Neither calculated nor measured, every value below is a machine-learned model's estimate of what the named method would find. Some random noise has been added.

For a defect pair in silicon with the Pt_i defect next to Ca occupying one Si site, we find the ML-HSE06 pairing energy (isolated neutral defects minus neutral pair, positive if bound) to be about 2.9 eV.
Estimated neutral-pair binding energy for a single Co interstitial adjacent to an extra Al atom between lattice sites in silicon (ML-HSE06): 1.5 eV.
For one Fe atom in an interstitial position in the first coordination shell of a single Mg atom replacing Si in Si, the pairing energy (isolated neutral defects minus neutral pair, positive if bound) at the ML-HSE06 level of theory is 1.76 eV.
ML-r2SCAN dopant segregation energy (positive if the dopant prefers the semiconductor interior to every interface site) for Tl (hcp) on Ge(111) with interstitial Sc at the interface (remark: an idealized interface): -1.3 eV.
Based on ML-HSE06, the defect-pair binding energy (all species neutral, positive for attraction) for a defect pair in WS2 (P63/mmc) with Ga at a site normally held by W next to substitutional Te on the S site is estimated at about 0.13 eV.
The short answer is that the ML-r2SCAN bulk-to-interface transfer energy (dopant energy at the best interface site minus that in the semiconductor) for a single Pd interstitial where ZrSi meets Si(110) (remark: an idealized interface) is -1.85 eV.
Modelling the complex formed when one Hf atom in an interstitial position joins a vacancy with one Be on neighbouring lattice sites in Si (Fd-3m) with ML-HSE06, one finds that the neutral-interstitial binding energy is 3.9 eV.
For one B atom in an interstitial position trapped by the AlV cluster in Si (Fd-3m), the sequential binding energy (energy with which the preformed neutral cluster holds one further neutral interstitial) expected from ML-HSE06 is about 6.30 eV.
For the neutral-pair binding energy for Co substituting for Si adjacent to one Co atom in place of a host Si atom in silicon, the ML-HSE06 value is about 0.2 eV.
For RuB2(110) (ruthenium diboride structure) covered first with O impurities at 1.3e15 cm⁻² and then with Ir(001) (remark: this method has passed no lab check, and failed one on pairs that react), the relaxed work of separation expected from ML-r2SCAN+rVV10 is 0.80 J/m².
For reference, the ML-HSE06 trap binding energy (last interstitial only, all species neutral, positive if trapped) for the complex formed when the Ru interstitial joins a cluster of three Be substituted next to a vacancy in germanium is 2.0 eV.
For the interface between Rh(111) and O-ended PtCoO2(0001) (delafossite structure) containing 10.4 atoms of N per square nanometre (remark: this method has passed no lab check, and failed one on pairs that react), the work of separation after relaxation at the ML-r2SCAN+rVV10 level of theory is about 0.61 J/m2.
The ML-r2SCAN+rVV10 prediction for the work of separation of an overlayer of Ag(001) on tetragonal zirconia-type ZrO2(001) with 7.7 atoms of F per square nanometre at the buried interface (remark: this method failed a lab check: a work of adhesion's change between two substrates) is 1.51 J/m².
For a dopant-vacancy complex of composition As2GaV in silicon, the ML-HSE06 cluster binding energy (isolated neutral vacancy and dopants minus the neutral cluster) is 5.0 eV.
Next is the Zn(0001)/AlF3(11-20) (rhombohedral trifluoride structure) interface with S at an areal density of 6.5 nm^-2 (remark: this method failed a lab check: a work of adhesion's change between two substrates), where ML-r2SCAN+rVV10 puts the work of separation after relaxation at 0.2 J/m2.
